| formula | space group | theory | result |
|---|---|---|---|
| monoclinic Sr2SeF2 | C2/c, no. 15 | ML-r²SCAN+U | hole mass 1.67 m_e |
| AgMgRhF6 | P-31c | ML-r²SCAN | hole mass 7.1 m_e |
| tetragonal Hg3CsF7 | P4/mbm, no. 127 | ML-r²SCAN | hole mass 2.66 m_e |
| orthorhombic TaY3O7 | Cmcm, no. 63 | ML-r²SCAN | hole mass 1.70 m_e |
| triclinic InSiS3 | P-1, no. 2 | ML-r²SCAN | hole mass 1.50 m_e |
| monoclinic CaLaH4·H2O | P2_1/c, no. 14 | ML-r²SCAN+rVV10 | hole mass 1.90 m_e |
| tetragonal MgRb2Br4 | I4/mmm, no. 139 | ML-r²SCAN+rVV10 | hole mass 2.60 m_e |
| rhombohedral VHS2 | R3m, no. 160 | ML-r²SCAN+rVV10 | hole mass 1.34 m_e |
| CaMg6MnO8 | P4/mmm | ML-r²SCAN+U | hole mass 2.59 m_e |
| tetragonal C24H20LiI | I-4, no. 82 | ML-r²SCAN+rVV10 | hole mass 12.1 m_e |
| trigonal Ga4Rb2O7 | P-31m, no. 162 | ML-r²SCAN | hole mass 2.81 m_e |
| MgSnN2 | I41/amd | ML-HSE06 with spin-orbit coupling where it matters, averaged at 300 K, over all directions | mean hole mass in HSE06 0.89 mₑ |